Surrogate-model predictions

When interstitial indium diffusion in HfO2 [Pca21] (polar orthorhombic, charge +1) is calculated with ML-estimated r2SCAN, the hopping barrier for long-range diffusion is 1.67 eV.
We ran ML-predicted HSE06 on the 1NN complex of one Cd atom in place of a host Si atom with B at a site normally held by Hf in hafnon, HfSiO4 (remark: shallow levels aren't counted) and found that its 0/-1 ionization level above the VBM is 1.06 eV.
We ran ML-predicted HSE06 on one Pd atom in place of a host Si atom adjacent to interstitial Si in silicon and found that its binding energy with the Fermi level at mid-gap is 2.3 eV.
We ran ML-HSE06 on interstitial F next to interstitial Ni in 3C-SiC [F-43m] and found that its association energy for F_i(+1) + Ni_i(+1) → F_i–Ni_i(+2) is 0.3 eV.
We ran ML-HSE06 on a Sn atom occupying a Zn site beside Sc at a Zn site in zinc-blende ZnSe (remark: shallow levels aren't counted) and found that its transition level above valence band (+3/+1) is 1.21 eV.
We ran estimated r2SCAN on vacancy-mediated potassium diffusion in NiSi2 [Fm-3m] (fluorite-type, on Ni's site, paired with a vacancy of Ni) and found that its migration barrier is 3.5 eV.
When one Zn atom in place of a host Ca atom and Sc substituting for Ca side by side in α-CaF2 is calculated with ML-predicted HSE06, the binding energy (Fermi level at the conduction band's bottom) is -0.18 eV.
We ran estimated r2SCAN on C migration by the vacancy mechanism in NiSi [Pnma] (orthorhombic, on Ni's site, paired with a vacancy of Ni) and found that its energy barrier for diffusion (excluding formation) is 2.04 eV.
We ran ML-HSE06 on interstitial Fe in the +2 charge state in Ge (diamond-cubic) and found that its rate-limiting migration barrier is 0.49 eV.
We ran ML-estimated HSE06 on C on N's site next to La on Ga's site in wurtzite GaN [P63mc] and found that its defect-pair binding energy for C_N(0) + La_Ga(0) → C_N–La_Ga(0) is 0.41 eV.
When a complex of a Mg_Si substitution and substitutional Y on the Si sublattice in α-quartz SiO2 is calculated with estimated HSE06 (remark: shallow levels aren't counted), the 0/-1 charge-state transition energy above the VBM is 2.6 eV.
When the Ca_Al-C_i complex in wurtzite AlN [P63mc] is calculated with ML-estimated HSE06, the equilibrium binding energy at the valence band's top is 1.87 eV.
We ran surrogate HSE06 on a complex of O in place of one Al atom and interstitial F in α-Al2O3 and found that its fixed-charge binding energy (q = -4) is 0.12 eV.
When the Si_Zn substitutional defect with the F_O substitutional defect as its nearest neighbour in InGaZnO4 [P2/m] (an ordered alloy) is calculated with ML-estimated HSE06, the binding energy with pair and constituents neutral is -0.77 eV.
We ran ML-predicted HSE06 on W on Ti's site next to a vacancy of Ti in rutile TiO2 [P42/mnm] and found that its neutral complex dissociation energy is 3.58 eV.
When a complex of interstitial copper and interstitial iron in cubic Y2O3 is calculated with ML-estimated HSE06 (remark: shallow levels aren't counted), the transition level above valence band (+1/-1) is 4.78 eV.